Estimates from a network trained on simulations for materials that may not exist

Q: What does ML-r²SCAN+rVV10 give for ML PdSe2 supported on ZrC(100)?
A: The energy per unit area to separate the interface into unrelaxed slabs is 1.30 J m-2.

Q: What does ML-r²SCAN+rVV10 give for ML SnS supported on RhTe2?
A: The energy per unit area to separate the interface into unrelaxed slabs is 0.40 J m-2.